Estimates, from a fitted model

# ML-estimated refractive index; ML-estimated fundamental band gap [electron volts]; ML-estimated formation enthalpy per atom [eV atom⁻¹]; ML-estimated volume per atom [Å³]
K2SiSnBr10 1.81 2.93 -1.22 34
Ca(NH3)2Cl2 1.60 6.25 -0.96 12.3
NaNdS2O6 1.69 5.56 -2.25 13.9
Pb0.552Ca0.0273Cd0.2457Sr0.175F2 1.67 5.54 -2.73 15.7
LiAlH2CO5 1.54 7.18 -2.07 9.3
LiEuV4O12 2.04 2.41 -2.65 13.1
Re0.34W0.66O3 2.37 2.03 -1.96 13.7
SrNa4SO6 1.55 5.09 -2.24 13.5
Cs8F6GeN2 1.68 2.41 -2.00 28
Li7Si2H6O14 1.53 6.08 -1.91 9.3
Ge0.94Sn0.06O2 (P42/mnm) 1.97 4.57 -1.98 9.5
PbTiF6 1.72 4.52 -3.11 13.5
Cd0.6Mn0.4Te 2.78 1.89 -0.50 32
Na2PtF6 (P-3m1) 1.51 3.22 -2.28 12.9
orthorhombic RbBSi2O6 (No. 19) 1.57 7.44 -2.94 13.0
orthorhombic K4NaIO6 (No. 61) 1.63 3.26 -1.49 16.4